Surrogate-model predictions

1. β-Ga2O3, Hf_Ga-W_Ga complex: ML-HSE06 binding energy of the +2 complex -0.31 eV
2. zinc-blende InP (F-43m), Y_In-Y_In complex: ML-estimated HSE06 energy released by the reaction Y_In(0) + Y_In(0) → Y_In–Y_In(0) -0.07 eV
3. GeO2 (P42/mnm), 0 state of Pd interstitial, rutile: estimated r2SCAN migration barrier 0.43 eV
4. polar orthorhombic HfO2, As on O's site next to Ta on Hf's site: ML-predicted HSE06 (remark: shallow levels aren't counted) +4/+2 thermodynamic level (from VBM) 1.91 eV
5. hafnon (HfSiO4), In_Hf-Zr_Si complex: surrogate HSE06 charge-conserving binding energy for In_Hf(-1) + Zr_Si(-2) → In_Hf–Zr_Si(-3) -0.29 eV
6. α-quartz SiO2, As_O-F_O complex: ML-estimated HSE06 pair binding energy at total charge +2 -0.22 eV
7. diamond, extra, interstitial F atom beside a vacant C site: ML-estimated HSE06 energy lowering upon pairing, v_C(0) + F_i(-1) → v_C–F_i(-1) 4.2 eV
8. tetragonal SrTiO3, As on Sr's site next to Y on Ti's site: surrogate HSE06 complex binding energy, As_Sr(-1) + Y_Ti(-1) → As_Sr–Y_Ti(-2) 0.19 eV
9. monoclinic ZrO2 (P21/c), O vacancy beside Mo in place of one Zr atom: estimated HSE06 binding energy of the pair in charge state -1 0.87 eV
10. CaF2 (Fm-3m), In on Ca's site next to Ti on Ca's site: ML-HSE06 (remark: shallow levels aren't counted) +1/0 level, VBM-referenced 7.61 eV
11. diamond-cubic Ge (Fd-3m), single Cr interstitial in the first coordination shell of one Zn atom in place of a host Ge atom: ML-predicted HSE06 charge-neutral pair binding energy 2.3 eV
12. h-boron nitride, complex of interstitial vanadium and a Cd substitutional on B: estimated HSE06 pair binding energy (energy released on pairing) for Fermi level in the middle of the gap 2.87 eV